A fitted model's guesses for possibly hypothetical materials (not calculations):

Q: What does ML-r2SCAN+rVV10 with HSE06 band edges give for CuSe$_2$(010)/MgSiAs$_2$(101), coincidence cell 2 (remark: this method failed a lab check)?
A: The electron barrier is 1.2 eV.

Q: What does ML-r2SCAN+rVV10 with HSE06 band edges give for Pnma Ni2Si(001) on Pnma GdAlO3(100) (remark: this method failed a lab check; 4f levels left out)?
A: The electron barrier is 2.8 eV.

Task: estimate the ML-r2SCAN+rVV10 with HSE06 band edges result for ZrRh$_3$(111)/InF$_3$(01$\bar{1}$2) (remark: this method failed a lab check).
Answer: electron barrier 0.6 eV

Task: estimate the ML-r2SCAN+rVV10 with HSE06 band edges result for YPt$_3$(100)/GdGaO$_3$(100) (remark: this method failed a lab check; 4f levels left out).
Answer: electron barrier 2.4 eV